Learned estimates of DFT results for real and hypothetical materials (not simulated directly).

1. R-3m Bi3Se4(0001) on I4/mmm Ba2ZnN2(001): ML-r²SCAN+rVV10 with HSE06 band edges (remark: this method failed a lab check) electron barrier height 0.96 eV
2. rhombohedral PtTe (0001)/spinel silver molybdate (110): ML-r²SCAN+rVV10 with HSE06 band edges (remark: this method failed a lab check) electron barrier height 2.09 eV
3. P4/mbm Ta3B2(100) on P63/mmc BN(0001): ML-r²SCAN+rVV10 with HSE06 band edges (remark: this method failed a lab check) electron barrier height 2.00 eV
4. Fd-3m PrMg2(100) on P4mm BaTiO3(100): ML-r²SCAN+rVV10 with HSE06 band edges (remark: this method failed a lab check; 4f levels left out) electron barrier height 0.02 eV
5. Fm-3m VN(100) on Ia-3 La2O3(110): ML-r²SCAN+rVV10 with HSE06 band edges (remark: this method failed a lab check) electron barrier height 1.63 eV
6. P4/mmm TiAl(001) on P63/mmc Al5C3N(0001): ML-r²SCAN+rVV10 with HSE06 band edges (remark: this method failed a lab check) electron barrier height 0.37 eV
7. Im-3m Fe(100) on P63/mmc SrCuAs(11-20): ML-r²SCAN+rVV10 with HSE06 band edges (remark: this method failed a lab check) electron barrier height 0.42 eV
8. β′-NbRu (101)/cubic aluminum antimonide (110): ML-r²SCAN+rVV10 with HSE06 band edges (remark: this method failed a lab check) electron barrier height 0.82 eV